PdSi3 (space group R3m, #160) | ML-r²SCAN+rVV10 | shear modulus 30.4 GPa
CaV4O10 (space group P-1, #2), (010) slab, from the bulk band edges | ML-HSE06 | E_vac − E_VBM 7.29 eV
C solute in Ru at 600 K | ML-r²SCAN | free energy of solute segregation to grain boundaries -1.07 eV
Cd3Si2Ge4N10 (space group I-4, #82) | ML-r²SCAN | shear modulus 95 GPa
film of Ni2P on AlAs(001) | ML-r²SCAN | interface energy E_int 0.97 J/m2
CaYCu2 (space group Fm-3m, #225) | ML-r²SCAN | ħω_p 5.40 eV
K2IrMo3O12 (space group C2/c, #15) | ML-r²SCAN | predicted E_g 0.40 eV
Be4MoO7 (space group F-43m, #216) | ML-r²SCAN | high-frequency dielectric constant 4.21